Estimates, from a fitted model

Columns: ML-estimated T_m [K]; ML-estimated volume per atom [Å³]; ML-estimated shear modulus [GPa]; ML-estimated Young modulus [GPa]
niobium tungsten oxide Nb2W3O11: 1900 11.43 101 262
Tl2Sn(InSe3)2: 870 29.6 12.3 31.8
GeMn2: 1200 13.61 51 136
intermetallic Na2Eu: 570 43.0 4.09 9.5
TaBe12: 2000 8.70 149 325
RbAs6Au4: 1000 23.5 20.8 55
potassium lanthanum bromide K3LaBr6: 900 36.8 6.7 17.5
ReH5C5Br3: 520 15.59 5.4 13.4
SmB4H [#191]: 2300 9.57 128 292
intermetallic Na7In2: 520 32.1 5.2 12.6
calcium strontium aluminum germanide Ca0.05Sr0.95Al2Ge2: 1300 23.0 39.5 90
In2S: 770 24.6 17.8 44.6
intermetallic La0.998Gd0.002: 1200 37.5 14.0 35.5
Ba3Sn3B2O9: 1400 17.18 25.8 64
Cu2Ge: 940 13.33 40.3 111
rubidium lithium oxide Rb1.996Li0.004O2: 860 22.2 9.1 24.9
palladium bromide PdBr3: 510 27.7 8.0 21.0
intermetallic ScAu3: 1700 17.46 43.8 122